These calculated values have been blurred a little, so none is exact.

Entry for diffusion of the Sn$_{Y}$-v$_{Y}$ complex in rhombohedral yttrium oxide fluoride (R-3m, q = -2): approximate DFT-r2SCAN highest solute-jump saddle-point energy E$_{sp}$ = about 1.80 eV.
In the approximate DFT-r2SCAN description of diffusion of the Fe$_{Ga}$-v$_{Ga}$ complex in gallium mononitride (q = -3, unpaired electrons: 5), the highest solute-jump saddle-point energy E$_{sp}$ is about 1.6 eV.
Q: What is the approximate DFT-r2SCAN highest solute-jump saddle-point energy E$_{sp}$ for Ga migration by the vacancy mechanism in Ru (P63/mmc, hcp, on Ru's site, paired with a vacancy of Ru)? A: about 0.90 eV.
Approximate DFT-r2SCAN | S migration by the vacancy mechanism in WSe2 (P63/mmc, bulk 2H, on Se's site, paired with a vacancy of Se, charge 0) | highest solute-jump saddle-point energy E$_{sp}$ | about 3.60 eV
We consider Sn migration by the vacancy mechanism in SiC (P63mc, 4H, on Si's site, paired with a vacancy of Si, charge -2, unpaired electrons: 2), for which the approximate DFT-r2SCAN highest solute-jump saddle-point energy E$_{sp}$ is 1.26 eV.
Within approximate DFT-r2SCAN, the highest solute-jump saddle-point energy E$_{sp}$ for diffusion of the In$_{Hf}$-v$_{Hf}$ complex in monoclinic hafnium dioxide (P2$_1$/c, q = -5) (remark: The guest and the vacancy have formal charges of one sign, so they may repel, and be kept together only by the definition) comes to 0.86 eV.
Our approximate DFT-HSE06 estimate of the highest solute-jump saddle-point energy E$_{sp}$ for diffusion of the N$_{S}$-v$_{S}$ complex in zinc blende ZnS (F-43m, q = -1) (remark: The lowest form's or the saddle's largest moves, in the smaller cell and then in HSE06, add up to over 0.8 Å, so HSE06's value is less sure) is about 3.7 eV.
This section concerns Se migration by the vacancy mechanism in SiC (P63mc, 4H, on Si's site, paired with a vacancy of Si, charge -2), whose highest solute-jump saddle-point energy E$_{sp}$ in approximate DFT-r2SCAN is 5.0 eV.
The approximate DFT-HSE06 prediction for the highest solute-jump saddle-point energy E$_{sp}$ of diffusion of the Mg$_{Al}$-v$_{Al}$ complex in θ-aluminium oxide (C2/m, q = -4) is about 2.4 eV.
For the highest solute-jump saddle-point energy E$_{sp}$ of diffusion of the Zr$_{Mo}$-v$_{Mo}$ complex in molybdenum, approximate DFT-r2SCAN yields about 0.89 eV.
Result for diffusion of the F$_{O}$-v$_{O}$ complex in bixbyite scandium(III) oxide (Ia-3, q = +1) (remark: At the highest saddle the closed shell isn't the lowest electronic state), approximate DFT-r2SCAN level, highest solute-jump saddle-point energy E$_{sp}$: 2.38 eV.
For the highest solute-jump saddle-point energy E$_{sp}$ of diffusion of the S$_{O}$-v$_{O}$ complex in wurtzite beryllium monoxide (P6$_3$mc, q = 0) (remark: At the highest saddle the closed shell isn't the lowest electronic state), approximate DFT-HSE06 yields 4.6 eV.
Based on approximate DFT-r2SCAN, the highest solute-jump saddle-point energy E$_{sp}$ for diffusion of the In$_{Ti}$-v$_{Ti}$ complex in hcp titanium (P6$_3$/mmc) is estimated at about 0.7 eV.
For diffusion of the In$_{Ga}$-v$_{Ga}$ complex in gallium mononitride (q = -3), the highest solute-jump saddle-point energy E$_{sp}$ at the approximate DFT-r2SCAN level of theory is about 1.45 eV.
Based on approximate DFT-HSE06, the highest solute-jump saddle-point energy E$_{sp}$ for Y migration by the vacancy mechanism in InP (F-43m, zinc-blende, on In's site, paired with a vacancy of In, charge -3) is estimated at about 0.38 eV.
Question: For B migration by the vacancy mechanism in In2O3 (Ia-3, bixbyite, on In's site, paired with a vacancy of In, charge -3), what is the highest solute-jump saddle-point energy E$_{sp}$ in approximate DFT-r2SCAN? Answer: about 2.25 eV.
For diffusion of the N$_{O}$-v$_{O}$ complex in polar orthorhombic hafnium dioxide (Pca2$_1$, q = -1) (remark: The program warned of excitonic_instability at the lowest form or on the highest hop, so an electronic state may not be the lowest; At the highest saddle the closed shell isn't the lowest electronic state; If the spin changes on the way, to 2 unpaired electrons, the barrier in HSE06 could be as low as 3.03 eV), the highest solute-jump saddle-point energy E$_{sp}$ at the approximate DFT-r2SCAN level of theory is about 2.8 eV.
